Machine-learning estimates, not calculations

compound	method	remark	result
Zr(0001) on RhSi(001) (FeSi structure)	ML-estimated r²SCAN+rVV10	this method has passed no lab check, and failed one on pairs that react	work of interfacial separation per unit area 4 J/m^2
P2/c GdTaO4(001) on Fddd BaAu2P4(001)	ML-estimated r²SCAN+rVV10	-	interface separation energy 0.8 J/m^2
hexagonal Pt$_{2}$B (10-10) covered by antifluorite Ir$_{2}$P (111)	ML-estimated r²SCAN+rVV10	-	interface separation energy 3.4 J/m^2
hexagonal ZrNi$_{3}$ (0001) covered by trigonal NiTe$_{2}$ (0001)	ML-estimated r²SCAN+rVV10	-	interface separation energy 2.2 J/m^2
Li(110) on Ti-ended Ti3AlC2(0001) (312 MAX structure)	ML-estimated r²SCAN+rVV10	this method has passed no lab check, and failed one on pairs that react	work of interfacial separation per unit area 1.9 J/m^2
hexagonal NaO (0001) covered by rhombohedral double perovskite Ba$_{2}$BiSbO$_{6}$ (0001)	ML-estimated r²SCAN+rVV10	-	interface separation energy 1.3 J/m^2
hexagonal CuS (0001) covered by monoclinic NbTe$_{2}$ (20-1)	ML-estimated r²SCAN+rVV10	-	interface separation energy 1 J/m^2
Cu3Au-type NbIr$_{3}$ (100) covered by face-centered cubic Pt (110)	ML-estimated r²SCAN+rVV10	-	interface separation energy 5.3 J/m^2
hexagonal WN (10-10) covered by hexagonal MoN (10-10)	ML-estimated r²SCAN+rVV10	-	interface separation energy 3.1 J/m^2
Fm-3m HfC(100) on Pm-3m ZrRh3(111)	ML-estimated r²SCAN+rVV10	-	interface separation energy 3.2 J/m^2
trigonal Ho$_{2}$O$_{2}$Se (01-11) covered by orthorhombic LaRhO$_{3}$ (001)	ML-estimated r²SCAN+rVV10	-	interface separation energy 1.4 J/m^2
monoclinic ZrSe$_{3}$ (001) covered by TiSi$_{2}$ (010) (Cmcm)	ML-estimated r²SCAN+rVV10	this method failed a lab check: work of separation	interface separation energy 1.6 J/m^2
orthorhombic HfSi (001) covered by tetragonal Mo$_{2}$N (100)	ML-estimated r²SCAN+rVV10	-	interface separation energy 3 J/m^2
orthorhombic LaRhO$_{3}$ (001) covered by face-centered cubic Pt (110)	ML-estimated r²SCAN+rVV10	this method failed a lab check: work of separation	interface separation energy 2.7 J/m^2
rhombohedral BaTiO$_{3}$ (11-20) covered by cubic AgBr (100)	ML-estimated r²SCAN+rVV10	-	interface separation energy 0.7 J/m^2
tetragonal AcOBr (001) covered by tetragonal Y$_{2}$Ge$_{2}$O$_{7}$ (001)	ML-estimated r²SCAN+rVV10	-	interface separation energy 0.5 J/m^2